Surrogate-model predictions

Calculations on Ce (001) on a rock salt-structured KBr (001) substrate with ML-r2SCAN+rVV10 (remark: this method failed a lab check: a work of adhesion's change between two substrates) yield an interfacial cleavage energy of 0.4 J m⁻².